Estimates from a network trained on simulations (not calculations):

| formula | symmetry | method | average electron effective mass [mₑ] |
|---|---|---|---|
| Ca3LaN3 | P213 | ML-r²SCAN | 1.1 |
| orthorhombic PdSr₂F₆ | Cmce | ML-r²SCAN | 32 |
| rhombohedral ScH₂Cl | R3̄m | ML-r²SCAN+rVV10 | 1.1 |
| monoclinic MgCa₂S₃ | C2/m | ML-r²SCAN | 0.4 |
| monoclinic PtCoLi₂O₄ | C2 | ML-r²SCAN+U | 1.6 |
| monoclinic MnVO₄·H₂O | C2/c | ML-r²SCAN+U | 4 |
| KNaSr8O8F2 | P-1 | ML-r²SCAN | 0.5 |
| triclinic CsF₅ | P1 | ML-r²SCAN | 8 |
| monoclinic TaTiAlN₄ | P2₁/c | ML-r²SCAN | 0.5 |
| Cs3Li2F5 | I4/mmm | ML-r²SCAN | 0.5 |
| monoclinic MnMg₅S₆ | C2/m | ML-r²SCAN | 1.6 |
| cubic Si₄CO₆ | F4̄3m | ML-r²SCAN, without spin-orbit coupling, over all directions | 0.6 |